Estimates, from a fitted model

Columns: ML-estimated forbidden gap [eV]; ML-estimated ε_0
Mg₁.₂Cd₀.₈Ge: 0.41, 25
Li₆Fe₃Si₃N₈: 2.33, 12
Ni₀.₈₇Ca₀.₁₃O: 3.62, 12
Nd2ZnS4: 2.61, 16
Ba₃Si₂Se₇: 2.81, 11
Cd₃Sn₂S₇ [P2₁/c, No. 14]: 2.00, 16
KHfAsO₅ [Pna2₁, No. 33]: 4.93, 11
Li2ZnSn0.02Ge0.98S4: 3.08, 7.6
Na0.9K0.1YbP2S6: 1.83, 10
Tm0.8Yb0.2Cu3O3: 2.09, 13
Cr₂Si₀.₉₂Al₀.₀₈Se₄: 1.30, 13
HgAs4S7: 2.01, 25
AgInSiS₄: 2.89, 9
Ag₀.₅GeSr₁.₇₅O₀.₆₉S₃.₃₁: 2.99, 11
PrAl3Sb6Te12Se3: 0.60, 76
Cr₄FeNiS₈: 0.61, 17
Gd₄Sn(SeO)₄: 1.26, 20
Na₃Ga₃Si₇S₂₀: 3.64, 8
InAsS₄: 2.75, 10
AgIn₅O₈: 2.83, 12
Rb₀.₅K₀.₅B₃O₅: 5.69, 5.1
Li₀.₉₈Zn₀.₀₂Ge₁.₉₅Ga₀.₀₅N₃: 3.84, 9
Ta₈CaP₂O₂₆: 4.30, 36
CuIn₃O₃.₅₅Te₁.₄₅: 0.92, 19